These calculated values have been blurred a little, so none is exact

The F_O substitutional defect adjacent to the F_O substitutional defect in α-quartz SiO2 (P3221) was studied in approximate HSE06, where its binding energy (positive if they attract) (F_O(-1) + F_O(+1) → F_O–F_O(0)) equals 3.37 eV.

One F atom in place of a host O atom directly beside substitutional Ca on the Hf site in monoclinic HfO2 (P21/c) was studied in approximate HSE06 (remark: the host may rearrange around Ca_Hf(0)), where its binding energy (positive if they attract) (between neutral defects) equals 4.94 eV.